Estimates, from a fitted model

Keep in mind that the ML-estimated lattice thermal conductivity of RuGe$_{0.07}$Sb$_{2}$Te$_{0.93}$ is 0.64 W/m·K.